formula	method	remark	hole barrier from the first layer into the second [eV]
BiLuO3/BaxPb1−xZrO3 (x = 0.5) heterostructure, coherently strained to (001)-oriented BaZrO3	an ML model of a dielectric-dependent hybrid + spin-orbit coupling	this method failed a lab check	0.38